Surrogate-model predictions

| formula | functional | remark | interfacial work of separation [J m⁻²] |
|---|---|---|---|
| YH₂(111)/ZnO(0001)B stack | surrogate r2SCAN+rVV10 | this method failed a lab check: work of separation | 2.35 |
| Ti(0001) coating on rock salt-type MgO(110) | surrogate r2SCAN+rVV10 | this method failed a lab check: a work of adhesion's change between two substrates | 2.77 |
| BiNbO₄(010)/polar orthorhombic ZrO₂(210) stack | surrogate r2SCAN+rVV10 | - | 1.35 |
| LaPd₃(110)/hexagonal ZnS(101̄0) stack | surrogate r2SCAN+rVV10 | this method failed a lab check: work of separation | 1.52 |
| Sn(100) coating on molybdite-type MoO₃(100) | surrogate r2SCAN+rVV10 | this method failed a lab check: a work of adhesion's change between two substrates | 0.62 |
| hexagonal C(0001)/LaGaO₃(110) stack | surrogate r2SCAN+rVV10 | this method failed a lab check: work of separation | 0.35 |
| R-3m HgIn(11-20) on F-43m InSb(100) | surrogate r2SCAN+rVV10 | this method failed a lab check: work of separation | 0.93 |
| Pm-3m Ni3Si(100) on I4/mmm NbGa3(101) | surrogate r2SCAN+rVV10 | - | 4.15 |
| HoTe(100)/Cu₂HgSiTe₄(110) stack | surrogate r2SCAN+rVV10 | this method failed a lab check: work of separation | 0.82 |
| PaN(111)/FePt(101) stack | surrogate r2SCAN+rVV10 | - | 4.78 |
| GdScO₃(110)/AgScO₂(0001) stack | surrogate r2SCAN+rVV10 | - | 1.69 |
| P4/mmm NbRu(101) on R-3c CaCO3(10-14) | surrogate r2SCAN+rVV10 | this method failed a lab check: work of separation | 1.09 |